Estimated by a model fitted to DFT

ML-HSE06 run on 4H-SiC (P63mc), Ag on Si's site next to interstitial Cl (remark: shallow levels aren't counted) finished: E(−/2−) - E_VBM = 1.95 eV
ML-HSE06 run on α-quartz SiO2, complex of a F interstitial and a substitutional S impurity at the O site (remark: shallow levels aren't counted) finished: E(3+/2+) - E_VBM = 0.12 eV
ML-HSE06 run on Si, complex of a Cr interstitial and a P substitutional (remark: shallow levels aren't counted) finished: E(+/0) - E_VBM = 1.11 eV
ML-predicted HSE06 run on monoclinic Ga2O3, complex of a substitutional Sc impurity at the Ga site and a substitutional Cd impurity at the Ga site (remark: shallow levels aren't counted) finished: E(+/0) - E_VBM = 0.57 eV
ML-HSE06 run on zinc-blende SiGe (F-43m), complex of a substitutional P impurity at the Si site and a substitutional Ag impurity at the Si site, chemically ordered alloy (remark: shallow levels aren't counted) finished: E(+/0) - E_VBM = 0.15 eV
estimated HSE06 run on h-BN (P63/mmc), complex of a substitutional Ta impurity at the B site and a substitutional S impurity at the N site (remark: shallow levels aren't counted) finished: E(3+/2+) - E_VBM = 1.3 eV
estimated HSE06 run on ZnGaInO4 (P2/m), complex of a substitutional Sn impurity at the Ga site and a substitutional S impurity at the O site, chemically ordered alloy (remark: shallow levels aren't counted) finished: E(3+/+) - E_VBM = 0.6 eV
ML-predicted HSE06 run on GaP, complex of a vanadium interstitial and a substitutional Lu impurity at the Ga site (remark: shallow levels aren't counted) finished: E(+/0) - E_VBM = 1.67 eV
estimated HSE06 run on beta-Si3N4 (P63/m), complex of a substitutional Cd impurity at the Si site and a substitutional B impurity at the Si site (remark: shallow levels aren't counted) finished: E(−/2−) - E_VBM = 1.6 eV
estimated HSE06 run on cubic diamond (C), complex of a Ni interstitial and a Cu interstitial (remark: shallow levels aren't counted) finished: E(+/0) - E_VBM = 2.61 eV
ML-predicted HSE06 run on monoclinic ZrO2 (P21/c), Lu on Zr's site next to interstitial Li (remark: shallow levels aren't counted) finished: E(+/0) - E_VBM = 0.33 eV
estimated HSE06 run on sinoite (Si2N2O), complex of a Ni interstitial and a substitutional Nb impurity at the Si site (remark: shallow levels aren't counted) finished: E(2+/+) - E_VBM = 1.37 eV
ML-predicted HSE06 run on AlAs, complex of a Cl interstitial and a missing Al atom (remark: shallow levels aren't counted) finished: E(0/−) - E_VBM = 0.89 eV
ML-estimated HSE06 run on hexagonal La2O3 (P-3m1), complex of a substitutional Ta impurity at the La site and a substitutional S impurity at the O site (remark: shallow levels aren't counted) finished: E(4+/2+) - E_VBM = 1.84 eV
estimated HSE06 run on GaN, complex of a H interstitial and a substitutional W impurity at the Ga site (remark: shallow levels aren't counted) finished: E(2+/+) - E_VBM = 1.92 eV
ML-HSE06 run on AlN, complex of a Ni interstitial and a substitutional C impurity at the Al site (remark: shallow levels aren't counted) finished: E(2+/+) - E_VBM = 1.73 eV
surrogate HSE06 run on 2H-MoS2 (P63/mmc), O on S's site next to interstitial Cr (remark: shallow levels aren't counted) finished: E(2+/+) - E_VBM = 0.71 eV
ML-estimated HSE06 run on wurtzite BeO (P63mc), complex of a Cr interstitial and a substitutional Nb impurity at the Be site (remark: shallow levels aren't counted) finished: E(3−/5−) - E_VBM = 9.56 eV
ML-estimated HSE06 run on monoclinic HfO2 (P21/c), complex of a Cr interstitial and a substitutional Nb impurity at the Hf site (remark: shallow levels aren't counted) finished: E(−/2−) - E_VBM = 5.21 eV
surrogate HSE06 run on argutite (GeO2), complex of a Cl interstitial and a substitutional Mg impurity at the Ge site (remark: shallow levels aren't counted) finished: E(+/0) - E_VBM = 0.69 eV
surrogate HSE06 run on cubic BAs (F-43m), Si on B's site next to Ta on B's site (remark: shallow levels aren't counted) finished: E(+/0) - E_VBM = 1.81 eV
ML-estimated HSE06 run on α-Al2O3 (R-3c), complex of a substitutional Y impurity at the Al site and a substitutional Be impurity at the Al site (remark: shallow levels aren't counted) finished: E(0/−) - E_VBM = 1.42 eV
ML-estimated HSE06 run on ZrHfO4 (Pc), complex of a substitutional W impurity at the Zr site and a substitutional Sc impurity at the Zr site, chemically ordered alloy (remark: shallow levels aren't counted) finished: E(4−/5−) - E_VBM = 5.51 eV
ML-estimated HSE06 run on wurtzite ZnO (P63mc), interstitial F next to interstitial K (remark: shallow levels aren't counted) finished: E(+/0) - E_VBM = 0.17 eV
ML-predicted HSE06 run on anatase (TiO2), complex of a Ni interstitial and a substitutional Ge impurity at the Ti site (remark: shallow levels aren't counted) finished: E(+/0) - E_VBM = 3.26 eV
ML-estimated HSE06 run on MgO (Fm-3m), vacancy of Mg next to interstitial F (remark: shallow levels aren't counted) finished: E(+/0) - E_VBM = 0.56 eV
ML-estimated HSE06 run on GaAs, complex of a substitutional Sr impurity at the Ga site and a substitutional Ba impurity at the Ga site (remark: shallow levels aren't counted) finished: E(0/−) - E_VBM = 0.54 eV
surrogate HSE06 run on ZrSiO4 (I41/amd), complex of a Cr interstitial and a substitutional Zn impurity at the Si site (remark: shallow levels aren't counted) finished: E(3+/2+) - E_VBM = 0.1 eV
ML-HSE06 run on tetragonal TiSrO3 (I4/mcm), complex of a Cr interstitial and a substitutional P impurity at the Sr site (remark: shallow levels aren't counted) finished: E(5+/3+) - E_VBM = 1.72 eV
ML-predicted HSE06 run on rutile SnO2 (P42/mnm), Si on Sn's site next to interstitial N (remark: shallow levels aren't counted) finished: E(3+/2+) - E_VBM = 0.65 eV
surrogate HSE06 run on ZnTe (F-43m), Li on Zn's site next to Li on Zn's site (remark: shallow levels aren't counted) finished: E(−/2−) - E_VBM = 0.27 eV
surrogate HSE06 run on cubic Sc2O3 (Ia-3), interstitial Fe next to interstitial Li (remark: shallow levels aren't counted) finished: E(3+/2+) - E_VBM = 2.31 eV